Rough figures, taken from calculations and perturbed at random

Calculations on C on O's site next to Ta on Hf's site in HfO2 (Pca21) with approximate HSE06 yield a transition level ε(−1/−3) measured from the VBM of 4.83 eV.

With approximate r²SCAN, we obtain for Pd diffusing interstitially in monoclinic ZrO2 (#14) (q = 0) an E_m in the (1 0 0) plane of 2.13 eV.

Calculations on the Al-Be pair (Al_Ga–Be_Ga) in beta-Ga2O3 with approximate HSE06 yield a pair binding energy (neutral defects, energy cost of separating the pair) of -0.02 eV.

With approximate HSE06, we obtain for the Sr-vacancy pair (Sr_Hf–Va_O) in ordered Hf0.5Zr0.5O2 (#7) (alloy with ordered site occupancy) a transition level ε(−1/−2) measured from the VBM of 4.97 eV.